Rough figures, taken from calculations and perturbed at random

compound, space group, system, functional, remark, result
wurtzite GaN, -, interstitial Li beside Be replacing a Ga atom, approximate HSE06, -, binding energy (positive if they attract) (Be_Ga(-1) + Li_i(+1) → Be_Ga–Li_i(0)) 0.98 eV
m-HfO2, -, Sn_Hf-Sr_Hf complex, approximate HSE06, the host may rearrange around Sn_Hf–Sr_Hf(0); the host may rearrange around Sr_Hf(0), binding energy (positive if they attract) (Sn_Hf(0) + Sr_Hf(0) → Sn_Hf–Sr_Hf(0)) 0.21 eV
bixbyite In2O3, Ia-3, nearest-neighbour pair of F on the O sublattice and an extra F atom between lattice sites, approximate HSE06, F_i can rearrange into a lower defect, equilibrium binding energy at the conduction band's bottom 0.89 eV
HfZrO4, Pc, "Sr on the Hf site beside La in place of one Zr atom, an ordered alloy", approximate HSE06, -, binding energy evaluated at the conduction band's bottom 0.28 eV
theta-Al2O3, -, N at an O site paired with a missing O atom, approximate HSE06, -, binding energy associated with N_O(-1) + v_O(+2) → N_O–v_O(+1) 1.6 eV
zinc-blende InP, -, C-on-P substitution in the first coordination shell of a single Cd atom replacing In, approximate HSE06, C_P–Cd_In can rearrange into a lower defect, reaction energy gain for C_P(-1) + Cd_In(-1) → C_P–Cd_In(-2) -0.6 eV
wurtzite ZnO, P63mc, Al on Zn's site next to Mg on Zn's site, approximate HSE06, -, complex binding energy with E_F at mid-gap 0.19 eV
wurtzite BeO, P63mc, vacant oxygen site next to a V_O vacancy, approximate HSE06, -, fixed-charge binding energy (q = -2) 1.16 eV
germanium, -, substitutional N on the Ge site paired with the C-on-Ge substitution at nearest-neighbour distance, approximate HSE06, -, complex binding energy for total charge -3 1.1 eV
C, Fd-3m, complex of a silicon atom occupying a carbon site and tin in place of one carbon atom, approximate HSE06, -, reaction energy gain for Si_C(0) + Sn_C(0) + h⁺ → Si_C–Sn_C(+1) -2.29 eV
α-quartz SiO2, P3221, interstitial H atom and one C atom in place of a host O atom on neighbouring sites, approximate HSE06, -, binding energy (positive if they attract) (between neutral defects) 5.11 eV
monoclinic ZrO2, P21/c, N on O's site next to Ti on Zr's site, approximate HSE06, N_O–Ti_Zr(+5) may not be converged, energy gain upon N_O(+5) + Ti_Zr(0) → N_O–Ti_Zr(+5) 1.16 eV
zinc-blende ZnS, -, nearest-neighbour pair of a single H interstitial and a single Al atom replacing Zn, approximate HSE06, -, binding energy (Fermi level at the conduction band's bottom) 1.09 eV
zinc-blende GaAs, -, complex of substitutional As on the Ga sublattice and Mg in place of one Ga atom, approximate HSE06, -, neutral complex dissociation energy 0.99 eV
silicon, -, single Se atom replacing Si and Pt substituting for Si on neighbouring sites, approximate HSE06, -, reaction energy gain for Pt_Si(0) + Se_Si(+1) → Pt_Si–Se_Si(+1) 1.12 eV
tetragonal GeO2, -, O vacancy and substitutional As on the Ge site side by side, approximate HSE06, -, binding energy of the neutral pair 1.11 eV
HfSiO4, I41/amd, 1NN complex of the Al-on-Si substitution with one Y atom in place of a host Hf atom, approximate HSE06, -, binding energy of the -2 complex -0.91 eV
4H-SiC, -, C atom occupying a Si site paired with Sc in place of one Si atom, approximate HSE06, -, fixed-charge binding energy for C_Si(0) + Sc_Si(-1) → C_Si–Sc_Si(-1) 0.09 eV
beta-Ga2O3, -, F-on-O substitution as a nearest neighbour of a single C atom replacing O, approximate HSE06, -, binding energy (positive if they attract) (between neutral defects) 1.33 eV
wurtzite AlN, P63mc, O on N's site next to Zr on Al's site, approximate HSE06, -, binding energy (attraction positive) for O_N(-1) + Zr_Al(-1) → O_N–Zr_Al(-2) 1.38 eV
β-Si3N4, P63/m, Ge_Si substitution paired with a H_i interstitial, approximate HSE06, -, binding energy (positive if they attract) (between neutral defects) 0.07 eV
MgO, Fm-3m, N on O's site next to Ti on Mg's site, approximate HSE06, -, binding energy of the pair in charge state 0 1.28 eV
orthorhombic Si2N2O, -, N on O's site next to O on N's site, approximate HSE06, -, complex binding energy for total charge +1 0.08 eV
zinc-blende SiGe, -, "B_Si-P_Ge complex, an ordered alloy", approximate HSE06, B_Si–P_Ge(0) can rearrange into a lower defect; B_Si(-1) can rearrange into a lower defect, fixed-charge binding energy (q = 0) 0.94 eV